Values estimated by a neural network for real and hypothetical materials:

When KCa(CO3)F (No. 188) is calculated with ML-HSE06, the ε_∞ is 2.2.
We ran ML-r2SCAN+U and HSE06 on AgVF6 (No. 2) and found that its ε_∞ is 3.0.
We ran ML-r2SCANh on Zn2ZrGeN4 (No. 31) and found that its ε_∞ is 5.8.
We ran ML-r2SCAN+U and HSE06 on BaNi(CO3)2 (R-3) and found that its ε_∞ is 2.9.
When LaBa2VN4 (No. 31) is calculated with ML-HSE06, the ε_∞ is 5.7.
We ran ML-r2SCAN and HSE06 on Ca2CuClO2F (No. 8) and found that its ε_∞ is 3.4.
When Ca14La3Zn2Bi9O34 (No. 7) is calculated with ML-r²SCAN, the ε_∞ is 4.5.
We ran ML-r²SCAN on Y2Ag2Te3S (No. 8) and found that its r2SCAN electronic dielectric constant is 9.
We ran ML-r²SCAN on GaCo3O6 (No. 214) and found that its r2SCAN electronic dielectric constant is 7.1.
We ran ML-r2SCAN0 on Pa2Cd4GeBi2O14 (No. 146) and found that its ε_∞ is 4.4.
We ran ML-r2SCAN+U and HSE06 on ZnNiHgF6 (No. 163) and found that its ε_∞ is 2.6.
When SrLu2S4 (Pnma) is calculated with ML-r2SCAN and r2SCAN+rVV10, the ε_∞ is 5.6.
We ran ML-HSE06 on Cd2PbUO6 (Fm-3m) and found that its ε_∞ is 5.0.
When AuInI4 (No. 15) is calculated with ML-HSE06, the ε_∞ is 4.5.
When Ba3CaRu2O9 (No. 15) is calculated with ML-r2SCAN and HSE06, the ε_∞ is 4.8.
When Cs3Sr5SiSb5 (No. 187) is calculated with ML-HSE06, the ε_∞ is 6.8.
We ran ML-HSE06, on the structure from r2SCAN+U on TiVO3 (R3c) and found that its ε_∞ is 10.
We ran ML-r2SCANh on Hf2Mg3Zn3O10 (No. 194) and found that its ε_∞ is 3.5.
When BaAgAuGeO4 (C2) is calculated with ML-r2SCAN and r2SCAN+rVV10, the ε_∞ is 4.5.
We ran ML-HSE06 on K2FeCo6P6PtO24 (No. 176) and found that its ε_∞ is 3.1.
We ran ML-HSE06 on Mg2Ag9PdF16 (P312) and found that its ε_∞ is 3.3.
When InBi15O8F32 (No. 1) is calculated with ML-r²SCAN, the r2SCAN electronic dielectric constant is 3.7.
When Rb4Re2O9 (No. 1) is calculated with ML-r2SCAN0, the ε_∞ is 2.4.
We ran ML-r²SCAN on K4Hg3Sn2Se9 (No. 26) and found that its ε_∞ is 5.9.
We ran ML-r²SCAN on KNOF2 (Pnma) and found that its ε_∞ is 2.1.
When In2Te5 (No. 38) is calculated with ML-r2SCAN and r2SCAN+rVV10, the ε_∞ is 12.
We ran ML-HSE06 on double perovskite Ba2LuTaO6 and found that its ε_∞ is 4.1.
When Nb2SbAsO10 (No. 5) is calculated with ML-HSE06, the ε_∞ is 4.2.
We ran ML-r²SCAN on SrCu2O3 (No. 141) and found that its ε_∞ is 5.7.
We ran ML-r2SCAN and HSE06 on CsNbTeMoO9 (No. 2) and found that its ε_∞ is 4.0.
We ran ML-r²SCAN on spinel Zr3N4 and found that its r2SCAN electronic dielectric constant is 9.
When MgAlO(BO3) (No. 62) is calculated with ML-r²SCAN, the ε_∞ is 2.8.